# Estimates from a network trained on simulations (not calculations)

| compound | space group | theory | threshold energy for direct absorption of 1 per micrometer [eV] |
|---|---|---|---|
| triclinic Lu3 O6 Sc1 | P1 | ML-r2SCAN shifted to the HSE06 gap | 5.89 |